Task: estimate the ML-r²SCAN+rVV10 result for BaGa2Te4 in Cccm.
Answer: K0 26.7 GPa

Task: estimate the ML-DFT-r2SCAN result for ScPd3/Cd2SeTe(001).
Answer: areal energy density of the interface 0.36 J m-2